# Estimates from a network trained on simulations for materials that may not exist (not first-principles results)

When Fm-3m Li2S(111)/Fm-3m NaBr(110), lattice match 2 is calculated with ML-r2SCAN+rVV10 with HSE06 band edges, the valence-band offset (film minus the substrate) is 1.32 eV.

We ran ML-r2SCAN+rVV10 with HSE06 band edges on P-4m2 InGaSb2(112) [zincblende (110)]/Pnma Sr3SiO(100) and found that its valence-band offset (film minus the substrate) is -0.13 eV.

When Pnma Tl2BeF4(001)/I4/mmm Sr2TiO4(001) is calculated with ML-r2SCAN+rVV10 with HSE06 band edges, the valence-band offset (film minus the substrate) is -1.22 eV.

When F-43m CuBr(110) on P-3m1 ZrSe2(0001), fit 2 is calculated with ML-r2SCAN+rVV10 with HSE06 band edges, the valence-band offset (film minus the substrate) is -0.04 eV.